amorphous La24.5Hf10.7Al4.4O52N8.5
functional: ML-r2SCAN+rVV10
remark: a learned potential made the glass
mass per unit volume: 6.8 g/cm^3

single-layer MoSSe (S side down)/Ti(10-11) interface
functional: ML-r2SCAN+rVV10
energy per unit area to separate the interface into unrelaxed slabs: 4.2 J m-2

monoclinic Rb3BP2 [C2/c]
functional: ML-r2SCAN+rVV10
valence-band hole effective mass: 2.5 m_e

MgZn4Te5 [P3m1]
functional: ML-r²SCAN
ε_elec from r2SCAN: 7.0

triclinic TiGe4O10 [P-1]
functional: ML-r²SCAN
remark: without LO-TO splitting
highest-frequency Γ mode without LO–TO splitting: 845 cm^-1

InAl2N3 [Cmc21], (100) surface, from the bulk band edges
functional: ML-HSE06
ionization potential (IP): 6.4 eV

orthorhombic CaMnO2 [Pmmn]
functional: ML-HSE06
ε_inf: 3.9

Zr7TiS12O4 [C2/m]
functional: ML-HSE06
predicted band gap Eg: 1.2 eV

triclinic C2H8N4O4Bi2 [P-1]
functional: ML-r2SCAN+rVV10
valence-band hole effective mass: 2.1 m_e

orthorhombic CuGaCrO4 [C222_1]
functional: ML-r2SCAN+U
effective mass of electrons: 7 m_e

triclinic MgFe2(CO3)4 [P-1]
functional: ML-HSE06
ε_inf: 3.2

amorphous Si-La-B-O (cation ratio Si:La:B = 49:44:7)
functional: ML-r²SCAN
remark: a learned potential made the glass
static k value: 13

orthorhombic MnAlSi [Pnma], 300 K
functional: ML-r2SCAN+rVV10
kL (no isotope scattering): 24 W/mK

KNb0.5Sb0.5O3/CaZrO3 interface (substrate: CaZr0.75Ti0.25O3(001))
functional: an ML model of a dielectric-dependent hybrid+SOC
remark: this method failed a lab check
electron barrier from KNb0.5Sb0.5O3 into CaZrO3: 1.7 eV

triclinic TlBi15O8F32 [P1]
functional: ML-r2SCAN+rVV10
rigidity modulus: 32 GPa

amorphous zirconium-cobalt-silicon (16 at.% Zr, 15 at.% Co and 69 at.% Si)
functional: ML-r²SCAN
remark: a learned potential made the glass
mass per unit volume: 5.0 g/cm^3

monoclinic KSbS2(111) [P2_1/c]
functional: ML-r2SCAN+D4
surface energy: 0.3 J m-2

Hf2Au in contact with AlP(001)
functional: ML-r2SCAN with HSE06 band edges
remark: this method failed a lab check
n-type Schottky barrier height: 0.4 eV

monoclinic C16H14Te4 [P2_1/c]
functional: ML-r2SCAN+rVV10
ΔEf: 0.1 eV atom⁻¹

tetragonal MgCdSi2As4 [I-4], Mg and Cd on each other's sites, charge: 0
functional: ML-r²SCAN
defect formation energy E_form of a closely spaced antisite pair: 0.0 eV

C6H8N2O2S [P21/c]
functional: ML-r2SCAN+rVV10
predicted band gap Eg: 3.2 eV

amorphous Si59S25Se16
functional: ML-r2SCAN+D3
remark: a learned potential made the glass
formation energy per atom: -0.3 eV atom⁻¹

monoclinic YAg3Sc2S6 [C2/m], H_i
functional: an ML model of the study of a defect (r2SCAN+rVV10, against HSE06's band edges)
remark: further charges may be stable
E_f(defect) at EF = (EV + EC)/2 for the most favorable chemical potentials: 1.7 eV

monoclinic C8H4O4Ti(001) [C2], from the bulk band edges
functional: ML-r2SCAN+rVV10
ionization potential (IP): 6.0 eV